Surrogate-model predictions

diamond cubic elemental silicon, Te_Si–Fe_i complex | ML-predicted HSE06 (remark: shallow levels aren't counted) | (+1/0) donor level above the valence band: 0.89 eV
alpha-aluminum(III) oxide, B_Al–Ba_Al complex | ML-estimated HSE06 (remark: shallow levels aren't counted) | (+3/+2) triple donor level above the valence band: 0.02 eV
baddeleyite (zirconium(IV) oxide), F_O–Lu_Zr complex | ML-estimated HSE06 (remark: shallow levels aren't counted) | (+1/0) donor level above the valence band: 0.27 eV
4H-SiC (P63mc), As on C's site next to interstitial H | ML-HSE06 (remark: shallow levels aren't counted) | (+2/0) transition level above the valence band: 1.21 eV
zincblende boron nitride, C_B–Li_B complex | ML-predicted HSE06 (remark: shallow levels aren't counted) | (+1/0) donor level above the valence band: 0.33 eV
2H-moly disulfide, In_Mo–Vac_S complex | estimated HSE06 (remark: shallow levels aren't counted) | (0/-1) acceptor level above the valence band: 0.07 eV
α-gallium mononitride, As_Ga–O_N complex | surrogate HSE06 (remark: shallow levels aren't counted) | (+1/-1) transition level above the valence band: 3.15 eV
wurtzite AlN (P63mc), Cd on Al's site next to Sc on Al's site | ML-estimated HSE06 (remark: shallow levels aren't counted) | (0/-1) acceptor level above the valence band: 0.95 eV
HfSiO4 (I41/amd), La on Si's site next to Zn on Hf's site | ML-predicted HSE06 (remark: shallow levels aren't counted) | (0/-1) acceptor level above the valence band: 1.26 eV
alpha-quartz silicon(IV) oxide, Hf_Si–Zn_Si complex | ML-HSE06 (remark: shallow levels aren't counted) | (0/-1) acceptor level above the valence band: 2.35 eV
monoclinic hafnium(IV) oxide, Be_Hf–Si_Hf complex | ML-estimated HSE06 (remark: shallow levels aren't counted) | (-2/-3) triple acceptor level above the valence band: 5.18 eV
ordered Hf0.5Zr0.5O2 (Pc, no. 7), C_Zr–Sr_Hf complex, modeled as an ordered alloy | ML-predicted HSE06 (remark: shallow levels aren't counted) | (0/-2) transition level above the valence band: 1.65 eV